formula & functional & remark & electron barrier [eV] \\
\hline
monolayer Sb2Te3 on TiSe2 & ML-r²SCAN+rVV10 with HSE06 band edges & this method failed a lab check & 0.55 \\
1L-MoS$_{2}$ on a tungsten disilicide (110) electrode & ML-r²SCAN+rVV10 with HSE06 band edges & this method failed a lab check & 0.50 \\
1L-α-In$_{2}$Se$_{3}$ (tetrahedral indium down) on a lead(100) electrode & ML-r²SCAN+rVV10 with HSE06 band edges & this method failed a lab check & 0.16 \\
monolayer GaTe on W(100) & ML-r²SCAN+rVV10 with HSE06 band edges & this method failed a lab check & 1.20 \\